# Approximate values from a learned model (not simulated directly)

Sr6SbAs2I3 in C2/m, (001) facet / ML-r²SCAN+rVV10 / E_surf 0.48 J/m^2